# Surrogate-model predictions for known or invented materials (not calculations)

compound  space group  system  method  remark  result
TeSe  P1  Cl on Se's site  ML-DFT-HSE06  further charges may be stable  E(1+/0) - E_VBM 0.8 eV
PdW/a-Al2O3 gate stack, interfacial oxygen 4.5 nm⁻²  -  -  ML-DFT-r2SCAN  a learned potential made the glass; this method failed a lab check  effective workfunction Φ_eff 5.1 eV
double-layer TiSiTe  -  -  ML-r2SCAN+rVV10  this method failed a lab check  work of adhesion 0.46 J/m2
Ta in Au at 600 K  -  -  ML-DFT-r2SCAN  -  free energy of solute segregation to grain boundaries -0.2 eV
Cr3Ti/a-ZrO2 gate stack  -  -  ML-DFT-r2SCAN  a learned potential made the glass  unrelaxed interfacial separation energy per unit area 3.7 J/m2
CuPd(110) on top of tetragonal zirconia-type HfO2(001)  -  -  ML-r2SCAN+rVV10 with HSE06 band edges  -  Schottky barrier to the conduction band 2.1 eV
Zr3Sc/a-HfO2 gate stack  -  -  ML-DFT-r2SCAN  a learned potential made the glass; this method failed a lab check  effective workfunction Φ_eff 3.4 eV
La4Pt4Sn3  C2/c  -  ML-DFT-r2SCAN  -  E_form -1.1 eV atom⁻¹
CuNNi3  Cmcm  Cu–Ni exchange defect, charge: 0  ML-DFT-r2SCAN  -  close anti-site pair energy 0.3 eV
AgLaO2  R-3m  Ag and La on each other's sites, charge: 0  ML-DFT-r2SCAN  -  close anti-site pair energy 3.4 eV
(100)-oriented N4Sc3Zr surface  I4/mmm  -  ML-DFT-r2SCAN  -  r²SCAN adsorption energy of H 0.1 eV
KBa2PuO6  P21/c  -  ML-r2SCAN+U  without LO-TO splitting  highest optical phonon frequency at Γ 712 cm-1
(10-14)-oriented Sb3Sn8 surface  R-3m  -  ML-r2SCAN+rVV10  -  work function Φ 4.3 eV
MgO3Si  R-3  Al at the Mg position (AlMg)  ML-DFT-HSE06  further charges may be stable  E(1+/0) - E_VBM 7.5 eV
cubic KTaO3(110)/M-LiTa3O8(010) heterointerface  -  -  ML-r2SCAN+rVV10 with HSE06 band edges  -  valence band lineup (KTaO3 measured from LiTa3O8) 0.3 eV
Pm-3n W(110) on Pc Ag2ZnSiO4(010)  -  -  ML-r2SCAN+rVV10  this method failed a lab check  interfacial work of separation 3.2 J/m2